Estimates, from a fitted model

Columns: ML-estimated fundamental gap [electron volts]; ML-estimated bulk modulus [GPa]
CdCl0.4Br1.6, 4.78 22
Ba2V7HO14, 0.64 140
Ba3Lu2Mg5O11 (F-43m, #216), 5.20 110
ZnAg2Ge2S6, 2.50 44
Cs0.1Rb0.9BiS2, 1.30 35
Zn2STe, 2.54 67
K6SeF4, 4.48 28
BCr2As3O12, 3.24 63
Sm0.12La1.88O3, 5.33 120
Ba1.01Ag0.9Li0.1Sb, 0.72 42
AlSbSe3, 1.64 25
CsLaSe2, 3.20 34
Ca0.08Be0.92Te (F-43m, #216), 2.79 61
RbCs2LuCl6, 7.12 18
Ge2Sb2Te2S3, 0.95 37
EuNaBr4, 2.86 18